calcium hydride bromide (001) deposited on AlInAs2 (001) [zincblende (100)] was studied in ML-r2SCAN+rVV10 with HSE06 band edges, where its valence offset (film less substrate) equals -2.78 eV.

Within ML-r2SCAN+rVV10, 1L tin monoxide in contact with aluminum (110) is found to have a unrelaxed work of separation of 0.63 J/m².

Within ML-HSE06, W substituting for Nb (W_Nb) in trigonal BaNbO6Sb (P-31c, No. 163) (remark: further charges may be stable) is found to have a transition level above valence band (+1/0) of 3.31 eV.

Within ML-HSE06, S vacancy in Sc2GeS4 (C2/m) (remark: further charges may be stable) is found to have a transition level above valence band (+1/0) of 1.33 eV.

The (011) surface of orthorhombic Ir2Rh (Immm, No. 71) was studied in ML-r2SCAN, where its work function equals 5.12 eV.

The interchange of one Nb atom and one Cr atom in cubic Cr3Nb (Fm-3m, No. 225) (charge: 0) was studied in ML-r2SCAN, where its energy to exchange two nearby atoms equals 0.26 eV.

Within ML-r2SCAN, a dilute Al dopant in cubic Mo (Im-3m, No. 229) is found to have a heat of solution from its element of -0.65 eV.

hexagonal ordered Zr1.5Ti3.5Ge3 (P-62m, No. 189) was studied in ML-r2SCAN, where its energy of formation equals -0.78 eV per atom.

Within ML-r2SCAN, the (110) surface of tetragonal Hf2Ir (I4/m, No. 87) is found to have a work function of 3.50 eV.

glassy Ge51S13Se21Si15 was studied in ML-r2SCAN+D3 (remark: a learned potential made the glass), where its estimated gap without tail states equals 1.38 eV.

Within ML-r2SCAN+rVV10 with HSE06 band edges, Gd substituting for Bi (Gd_Bi) in orthorhombic Bi4CaMg5 (Cmcm, No. 63) (in the growth environment that most promotes this defect) (remark: further charges may be stable) is found to have a formation energy with Fermi level in mid gap of 2.39 eV.

tetragonal AsCsOPS6Sc (I-4, No. 82) was studied in ML-r2SCAN+rVV10, where its mean electron mass equals 2.03 electron masses.

Cc Ga2Se3(010) on Pmn21 TaIrTe4(001) was studied in ML-r2SCAN+rVV10 (remark: this method failed a lab check), where its work of separation equals 0.28 J/m².

Diffusion of interstitial Be in orthorhombic Be5N5Nb (Pbcm, No. 57) (ion charge: 2, path: the easiest) was studied in ML-HSE06 on a learned potential's paths, where its migration barrier equals 0.93 eV.

Within ML-HSE06, the (110) surface of tetragonal CaNiO2 (P-42_1m, No. 113) (from the bulk band edges) is found to have an ionization potential of 5.11 eV.

Within ML-r2SCAN+rVV10, SrMg2Bi2 (0001) on top of ceria (111) (remark: this method failed a lab check) is found to have a work of separation of 1.10 J/m².

The (100) surface of LiCu6Bi3 (P21/m) was studied in ML-RPBE, where its adsorption energy of H by RPBE equals 0.14 eV.

Within ML-r2SCAN with HSE06 band edges, dirhodium phosphide/gallium arsenide (100) (remark: this method failed a lab check) is found to have an electron barrier of 0.65 eV.

Within ML-HSE06, Pa3Cd8PdI36 (C2) is found to have an electronic permittivity of 4.89.

rhombohedral CuHfLiMgSn2Ta2 (R3m, No. 160) (temperature: 300) was studied in ML-r2SCAN+rVV10, where its mean lattice thermal conductivity with one isotope of each element at 300 K by the Boltzmann equation in r2SCAN equals 4.7 W/(m K).

monoclinic CaH2KMn2O12P3 (C2/c, No. 15) was studied in ML-r2SCAN+U and HSE06, where its static permittivity equals 8.5.

Within ML-r2SCAN+rVV10, the (100) surface of Y2Pt9Al (Cmmm) is found to have a surface energy of 2.04 J/m².

tetragonal Al2As4CdSi (P-42m, No. 111) was studied in ML-r2SCAN+rVV10, where its hole mass equals 0.44 m_e.

YVFe2B8 (Pbam) was studied in ML-r2SCAN (remark: without LO-TO splitting), where its top optical phonon equals 965 cm⁻¹.